Neural-network predictions for possibly hypothetical materials

ML-HSE06 run on a-Mg₀.₄Si₀.₄La₀.₂Ox (remark: a learned potential made the glass) finished: predicted electronic band gap taking tail states into account = 5.5 eV
ML-r2SCAN run on CdP₂ (space group Pna2₁), neutral Cd vacancy, Cd-rich regime finished: formation energy E_f = 3.0 eV
ML-RPBE run on Sc₆Ca₁₆Al₇ (space group Fm-3m), (110) surface finished: ΔE_CO* (RPBE) = -2.3 eV
an ML model of a learned potential run on a-Al₀.₄₅Ta₀.₃₉Ti₀.₁₆Ox finished: density = 5.1 g/cm^3
ML-r2SCAN+rVV10 with HSE06 band edges run on Mo (100) on ZnGeO₃ (0001) (remark: this method failed a lab check) finished: Schottky barrier Φn = 0.2 eV
ML-r2SCAN+rVV10 run on amorphous Si24Ge23S39Se14 (remark: a learned potential made the glass) finished: energy of formation from the elements = -0.3 eV per atom
ML-r2SCAN+rVV10 run on Li₃La₅GdHo₃P₁₂O₄₄ (space group C2/c) finished: formation energy from the elements = -3.2 eV per atom
ML-r2SCAN run on In₅Fe₁₄Co₃Cu₂Pd₃₆ (space group Cmmm) finished: plasma energy = 4.2 eV
ML-r2SCAN run on Mo host with Y solute at T = 500 K finished: ΔG_seg at grain boundaries = -1.5 eV
ML-DD-RSH-CAM run on ZnP₂ (space group P2₁/c), substitutional Si impurity at the P site (remark: further charges may be stable) finished: (0/−) thermodynamic transition level above the valence band edge = 0.9 eV
ML-r2SCAN+D3 run on a-Ge–Si–As–Te (26 at.% Ge, 7 at.% Si, 36 at.% As and 31 at.% Te) (remark: a learned potential made the glass) finished: form. energy = 0.1 eV per atom
ML-r2SCAN run on a-Si-In-O-N (cation ratio Si:In = 74:26, N/(N+O) = 0.68) (remark: a learned potential made the glass) finished: εs = 11
ML-r2SCAN run on Nb₃Pt contact to Si (110) finished: interfacial energy = 0.3 J/m^2
ML-r2SCAN run on RbSm₂Ag₃Se₅ (space group Cmcm) finished: static dielectric constant ε0 = 16
ML-HSE06 run on AmMnTaO₅ (space group P-1) finished: predicted bandgap = 2.3 eV
ML-r2SCAN+rVV10 with HSE06 band edges run on KBr (100)/orthorhombic SrZrO₃ (001), fit 3 finished: valence band offset (film relative to the substrate) = -0.4 eV